Values estimated by a neural network (not first-principles results)

crystal  theory  remark  ΔEv (Zn0.75Cd0.25S0.8125Se0.1875 relative to ZnS0.625Se0.375) [eV]
Zn0.75Cd0.25S0.8125Se0.1875/ZnS1−xSex (x = 0.375) heterojunction, coherently strained to (001)-oriented GaAs  ML-HSE06 with spin–orbit coupling  this method failed a lab check  -0.2